-- ML-estimated modulus of rigidity of SiGeO4 (I4_1/amd) is 61 GPa

What's the ML-estimated shear modulus of Eu0.76La0.24FeAs2? It's 43.2 GPa.

yeah Na2LiAuS5O18 has an ML-estimated Hill shear modulus of 12.9 GPa

The ML-estimated shear modulus of Na0.5K0.5I is on the order of 7.3 GPa.